Learned estimates of DFT results:

When trigonal Cs2MgSiTe4 (P3) is calculated with ML-r2SCANh, the electronic permittivity is 4.44.